Estimates, from a fitted model

For each compound: ML-estimated formation enthalpy [eV/at.]; ML-estimated Debye temperature [K]; ML-estimated linear expansion coefficient [10⁻⁶/K]; ML-estimated melting temperature T_m [K]
Nb1 Pd5: -0.31, 326, 10.4, 1664
Cs3 F6 La1: -3.49, 174, 24.7, 1155
Al1 Ge1 Mo1: -0.31, 450, 9.8, 1745
Ba1 Zn1: -0.20, 170, 19.8, 877
Ba2 F8 K2 Mg1: -3.77, 328, 24.4, 1220
C3 Mg3 O15 W2: -2.19, 438, 8.9, 1221
CN0.95Br0.05: 0.45, 569, 16.0, 862
La4 O8 Pb1: -3.15, 351, 10.5, 2085
Sb2 Sn4 Te7: -0.26, 168, 19.2, 829
Ca2 O17 Tl10: -1.18, 273, 10.0, 1425
Ta1 Zn3: -0.13, 372, 11.6, 1536
Gd1 I8 K2 Ta1: -1.28, 107, 28.6, 859
Cu3AuI6Br3: -0.28, 129, 22.9, 566
LiS (lithium disulfide): -1.14, 401, 25.1, 924
Yb2Pt: -0.89, 162, 16.2, 1479
Hf1 N3: -0.73, 434, 8.7, 1705
Ge2 Pd1: -0.34, 257, 14.5, 900
TaI4 (tantalum tetraiodide) (I41/amd): -0.53, 108, 25.4, 805
Au1 I4 Rb1: -0.63, 97.8, 38.7, 605
Rb2ZnF4: -2.91, 285, 21.6, 958
C3 Ge2 Ir4 Si2: -0.13, 303, 6.1, 1595
Tl1 Zr1: -0.28, 248, 11.7, 1710
B2 Te3 (P21/c): 0.08, 177, 15.6, 863
DySe2 (dysprosium diselenide): -1.73, 241, 14.3, 1799
Cd1 Cl3 Na1: -1.65, 204, 28.9, 697
C1 Co4 Lu10 Si6: -0.72, 299, 9.4, 1721
BaN: -0.64, 191, 18.4, 1139
CdCu2: -0.03, 257, 19.6, 1045
PtTeGa: -0.58, 255, 10.8, 1272
Rb3MoN3: -0.46, 208, 25.0, 965
Sm1 V2: 0.06, 193, 8.1, 1398
Cu3 Gd1: -0.17, 236, 15.2, 1170